Task: estimate the ML-r2SCAN+rVV10 result for BaCO3(001) with a MgCl2(0001) overlayer (remark: this method failed a lab check).
Answer: separation work 0.2 J m-2

Q: What does ML-r2SCAN+rVV10 give for tetragonal GeO2(100) with a Mg2Si(110) overlayer (remark: this method failed a lab check)?
A: The separation work is 1.6 J m-2.

Q: What does ML-r2SCAN+rVV10 give for CaO2(001) with a FeRh(111) overlayer (remark: this method failed a lab check)?
A: The separation work is 4.9 J m-2.

Task: estimate the ML-r2SCAN+rVV10 result for Pr(0001) with a Te2O5(001) overlayer (remark: this method failed a lab check).
Answer: separation work 4.7 J m-2

Q: What does ML-r2SCAN+rVV10 give for Pnma CaTiO3(100) on R-3m Ge4As2Te7(0001) (remark: this method failed a lab check)?
A: The separation work is 0.3 J m-2.

Q: What does ML-r2SCAN+rVV10 give for ThTe(100) with a TbMg(100) overlayer (remark: this method failed a lab check)?
A: The separation work is 2.5 J m-2.

Q: What does ML-r2SCAN+rVV10 give for SnSe(100) (Pnma) with an Ag2ZnSnS4(001) overlayer (remark: this method failed a lab check)?
A: The separation work is 0.5 J m-2.

Task: estimate the ML-r2SCAN+rVV10 result for YCuS2(100) with a PbBrF(001) overlayer (remark: this method failed a lab check).
Answer: separation work 0.4 J m-2